# Estimates from a network trained on simulations for real and hypothetical materials (not simulated directly)

| Compound | Symmetry | Method | Result |
|---|---|---|---|
| monoclinic Sc$_2$Ge$_2$O$_7$ | No. 14 | ML-r2SCAN, quasi-harmonic to first order | mean linear thermal expansion coefficient at 300 K from r2SCAN 3 10⁻⁶/K |
| MgAs2O6 | Pbcn | ML-r2SCAN meta-GGA | average linear thermal expansion coefficient at 300 K 7 10⁻⁶/K |
| monoclinic ZrNbO$_4$ (zirconium niobium oxide) | No. 12 | ML-r2SCAN meta-GGA | average linear thermal expansion coefficient at 300 K 2 10⁻⁶/K |
| rhombohedral Na$_8$Si$_7$O$_{18}$ | No. 166 | ML-r2SCAN, quasi-harmonic to first order | mean linear thermal expansion coefficient at 300 K from r2SCAN 10 10⁻⁶/K |
| cubic Bi$_{12}$NpO$_{20}$ (bismuth neptunium oxide) | No. 197 | ML-r2SCAN meta-GGA | average linear thermal expansion coefficient at 300 K 15 10⁻⁶/K |
| orthorhombic La$_3$CBi | No. 62 | ML-r2SCAN meta-GGA | average linear thermal expansion coefficient at 300 K 10 10⁻⁶/K |
| orthorhombic Al$_3$Co$_5$B$_6$P$_6$ | No. 65 | ML-r2SCAN meta-GGA | average linear thermal expansion coefficient at 300 K 7 10⁻⁶/K |
| orthorhombic MoIrSi (molybdenum iridium silicide) | No. 62 | ML-r2SCAN, quasi-harmonic to first order | mean linear thermal expansion coefficient at 300 K from r2SCAN 6 10⁻⁶/K |
| monoclinic CdP$_2$ (cadmium phosphide) | No. 15 | ML-r2SCAN meta-GGA | average linear thermal expansion coefficient at 300 K 7 10⁻⁶/K |
| orthorhombic AuScO$_3$ (gold scandium oxide) | No. 65 | ML-r2SCAN, quasi-harmonic to first order | mean linear thermal expansion coefficient at 300 K from r2SCAN 7 10⁻⁶/K |
| orthorhombic K$_2$Mg$_3$SiP$_4$ | No. 72 | ML-r2SCAN meta-GGA | average linear thermal expansion coefficient at 300 K 18 10⁻⁶/K |
| trigonal Sc$_{12}$In$_2$SnAs$_3$C$_6$ | No. 164 | ML-r2SCAN, quasi-harmonic to first order | mean linear thermal expansion coefficient at 300 K from r2SCAN 10 10⁻⁶/K |
| Nb3SeS3 | P63/m | ML-r2SCAN+rVV10, quasi-harmonic to first order | mean linear thermal expansion coefficient at 300 K from r2SCAN 8 10⁻⁶/K |
| V2Mo3O14 | P21/m | ML-r2SCAN meta-GGA | average linear thermal expansion coefficient at 300 K 13 10⁻⁶/K |
| Sr3Ag4Ge4 | Immm | ML-r2SCAN meta-GGA | average linear thermal expansion coefficient at 300 K 18 10⁻⁶/K |
| tetragonal Al-Ni-Pd-Pt compound Al$_2$Ni$_3$PdPt$_2$ | No. 88 | ML-r2SCAN meta-GGA | average linear thermal expansion coefficient at 300 K 11 10⁻⁶/K |
| hexagonal Be$_{19}$B$_2$N$_9$ | No. 186 | ML-r2SCAN, quasi-harmonic to first order | mean linear thermal expansion coefficient at 300 K from r2SCAN 8 10⁻⁶/K |
| orthorhombic CdAs$_2$ (cadmium arsenide) | No. 33 | ML-r2SCAN meta-GGA | average linear thermal expansion coefficient at 300 K 7 10⁻⁶/K |
| orthorhombic Mg-Zn-Al compound Mg$_5$ZnAl$_2$ | No. 63 | ML-r2SCAN, quasi-harmonic to first order | mean linear thermal expansion coefficient at 300 K from r2SCAN 20 10⁻⁶/K |
| hexagonal Ru-Mn compound Ru$_2$Mn$_3$ | No. 194 | ML-r2SCAN meta-GGA | average linear thermal expansion coefficient at 300 K 11 10⁻⁶/K |
| cubic Ba$_3$Mg$_3$Ga$_{12}$As$_{16}$ (barium magnesium gallium arsenide) | No. 198 | ML-r2SCAN, quasi-harmonic to first order | mean linear thermal expansion coefficient at 300 K from r2SCAN 10 10⁻⁶/K |
| GdN | Fm-3m | ML-r2SCAN, quasi-harmonic to first order | mean linear thermal expansion coefficient at 300 K from r2SCAN 10 10⁻⁶/K |
| Mg3B4N | R-3m | ML-r2SCAN, quasi-harmonic to first order | mean linear thermal expansion coefficient at 300 K from r2SCAN 10 10⁻⁶/K |
| rhombohedral Ag$_8$TaNb$_7$O$_{24}$ (silver tantalum niobium oxide) | No. 146 | ML-r2SCAN meta-GGA | average linear thermal expansion coefficient at 300 K 9 10⁻⁶/K |